crystal & space group & system & functional & remark & result \\
\hline
LiI(100) (Fm-3m)/MgTa₂O₆(100) (P4₂/mnm) heterostructure & - & - & ML-r²SCAN+rVV10 with HSE06 band edges & - & valence offset (film less substrate) 2.44 eV \\
rhombohedral Hf₂₁In₃C₁₆ & R-3c, #167 & - & ML-DFT-r2SCAN & - & plasma frequency 2.42 eV \\
monoclinic In₁₂Ga₁₁Ge₂P₂₃ & Pm, #6 & - & ML-DFT-r2SCAN & - & electronic permittivity by r2SCAN 10.9 \\
rhombohedral Cs₃CeAc₃S₈ & R-3m, #166 & vacancy on the Cs sublattice & ML-r²SCAN with HSE06 band edges & further charges may be stable & transition level above valence band (+1/0) 0.45 eV \\
triclinic MgCo₃O(PO₄)₃ & P-1, #2 & - & ML-r²SCAN+rVV10 & - & shear modulus 53 GPa \\
junction between Al₀.₂₅Ga₀.₇₅P and AlAs, strained to GaAs (001) & - & - & ML-HSE06+SOC & this method failed a lab check & electron barrier from the first layer into the second 0.12 eV \\
ThRh₃(100) (Pm-3m)/LaCuO₂(01-12) (R-3m) contact & - & - & ML-r²SCAN+rVV10 with HSE06 band edges & this method failed a lab check & electron barrier 1.60 eV \\
monoclinic Si₄MoBr₄O₇ & P2₁/m, #11 & - & ML-r²SCAN+rVV10 & - & mean electron effective mass 7.6 m_e \\